Estimated by a model fitted to DFT

Y3Al5O12 (Ia-3d), Ca(i) carrying total charge +2, garnet by ML-predicted r2SCAN -> long-range migration barrier 0.85 eV
diamond-cubic Ge, nearest-neighbor pair of a Li_i interstitial and an extra, interstitial chlorine atom by ML-HSE06 -> binding energy with the Fermi level at mid-gap 0.03 eV
ZrO2 (P42/nmc), gold migration by the interstitial mechanism, tetragonal, charge -1 by estimated r2SCAN -> migration energy 1.54 eV
4H-SiC, nearest-neighbor pair of a Si vacancy and substitutional K on the C sublattice by ML-HSE06 -> binding energy (attraction positive) for K_C(-1) + v_Si(-1) → K_C–v_Si(-2) 4.77 eV
zinc-blende SiGe, Li at a Si site next to a Li_i interstitial, an ordered alloy by surrogate HSE06 -> binding energy for all-neutral constituents 1.8 eV
crystalline InGaZnO4, with Ga and Zn ordered in rows, Si_Ga substitution next to Te at an O site by estimated HSE06 (remark: shallow levels aren't counted) -> depth of the +3/+1 level below the CBM 2.21 eV
silicon, extra Mn atom between lattice sites next to one H atom in an interstitial position by surrogate HSE06 -> complex binding energy for total charge 0 1.9 eV
sapphire (Al2O3), bromine at an oxygen site paired with iron substituting for aluminum by ML-estimated HSE06 (remark: shallow levels aren't counted) -> transition level below conduction band (-1/-2) 0.27 eV
zinc-blende ZnS, C_i defect adjacent to Re occupying one Zn site by ML-estimated HSE06 -> energy gain upon Re_Zn(0) + C_i(-1) → Re_Zn–C_i(-1) 1.89 eV
bulk 2H-MoS2, Ga replacing a Mo atom paired with a N atom occupying a S site by surrogate HSE06 (remark: shallow levels aren't counted) -> 0/-1 level relative to the VBM 0.27 eV
BN (F-43m), vacant B site in the first coordination shell of the Cd_B substitutional defect by ML-HSE06 -> complex binding energy, Cd_B(-1) + v_B(-1) → Cd_B–v_B(-2) 1.17 eV
monoclinic HfO2, vacancy of Hf next to interstitial Ni by surrogate HSE06 (remark: shallow levels aren't counted) -> (+1/0) level measured from the valence band maximum 1.51 eV